Machine-learning estimates, not calculations

cubic aluminum(100)/rhombohedral Ca2AsI(10-14) stack
functional: estimated r2SCAN+rVV10
remark: this method failed a lab check: work of separation
interface separation energy: 0.71 J/m2

rhombohedral Sb2Te2Se(0001)/trigonal Ag2BaS2(0001) stack
functional: estimated r2SCAN+rVV10
interface separation energy: 0.55 J/m2

tetragonal PdHg(111)/orthorhombic calcium bromide (010) stack
functional: estimated r2SCAN+rVV10
remark: this method failed a lab check: work of separation
interface separation energy: 0.53 J/m2

hexagonal tantalum disilicide (10-10)/hexagonal Zr5Ge3(10-10) stack
functional: estimated r2SCAN+rVV10
interface separation energy: 3.92 J/m2

barium oxide (001)–Cu3Au(111) interface
functional: estimated r2SCAN+rVV10
remark: this method failed a lab check: a work of adhesion's change between two substrates
work of interfacial separation per unit area: 0.84 J/m2

pentamolybdenum trisilicide (101)–niobium(110) interface
functional: estimated r2SCAN+rVV10
remark: this method has passed no lab check, and failed one on pairs that react
work of interfacial separation per unit area: 4.46 J/m2

P42/mnm CoGa3(001) on Pmn21 Cu2ZnSiS4(110)
functional: estimated r2SCAN+rVV10
remark: this method failed a lab check: work of separation
interface separation energy: 1.05 J/m2

cubic nickel(111)/tetragonal niobium phosphide (103) stack
functional: estimated r2SCAN+rVV10
interface separation energy: 3.69 J/m2

monoclinic Pt3Si(10-1)/orthorhombic lanthanum chromite (100) stack
functional: estimated r2SCAN+rVV10
remark: this method failed a lab check: work of separation
interface separation energy: 1.99 J/m2

cubic ThGe(100)/cubic potassium chloride (100) stack
functional: estimated r2SCAN+rVV10
remark: this method failed a lab check: work of separation
interface separation energy: 0.72 J/m2

cubic TaIr3(110)/cubic V3Sb(110) stack
functional: estimated r2SCAN+rVV10
interface separation energy: 6.84 J/m2

Pm-3m VIr3(110) on R-3m YOF(0001)
functional: estimated r2SCAN+rVV10
remark: this method failed a lab check: work of separation
interface separation energy: 0.7 J/m2

ditantalum silicide (101)–ruthenium(0001) interface
functional: estimated r2SCAN+rVV10
remark: this method has passed no lab check, and failed one on pairs that react
work of interfacial separation per unit area: 5.14 J/m2

tetragonal PaAs2(001)/rhombohedral sodium yttrium sulfide (0001) stack
functional: estimated r2SCAN+rVV10
remark: this method failed a lab check: work of separation
interface separation energy: 0.29 J/m2

monoclinic Pt3Si(110)/hexagonal molybdenum phosphide (0001) stack
functional: estimated r2SCAN+rVV10
interface separation energy: 5.08 J/m2

yttrium orthovanadate (100)–magnesium(0001) interface
functional: estimated r2SCAN+rVV10
remark: this method failed a lab check: a work of adhesion's change between two substrates
work of interfacial separation per unit area: 0.75 J/m2

hexagonal Nb3S4(11-20)/cubic lithium(100) stack
functional: estimated r2SCAN+rVV10
interface separation energy: 1.83 J/m2

W(110) on MgF2(101) (rutile structure)
functional: estimated r2SCAN+rVV10
remark: this method failed a lab check: a work of adhesion's change between two substrates
work of interfacial separation per unit area: 0.78 J/m2

orthorhombic palladium monosilicide (101)/tetragonal ruthenium dioxide (100) stack
functional: estimated r2SCAN+rVV10
interface separation energy: 2.37 J/m2

tetragonal tin(100)/tetragonal NbPd3(101) stack
functional: estimated r2SCAN+rVV10
interface separation energy: 2.9 J/m2

Fd-3m LiZn(110) on P4/mmm BaNb4O6(001)
functional: estimated r2SCAN+rVV10
interface separation energy: 1.52 J/m2

Pm-3m NbRh3(110) on I4/m Nb5Se4(110)
functional: estimated r2SCAN+rVV10
interface separation energy: 2.51 J/m2

cubic dititanium carbide (111)/cubic TiTc(100) stack
functional: estimated r2SCAN+rVV10
interface separation energy: 5.2 J/m2

hexagonal cadmium(0001)/hexagonal SrAs(10-10) stack
functional: estimated r2SCAN+rVV10
remark: this method failed a lab check: work of separation
interface separation energy: 1.01 J/m2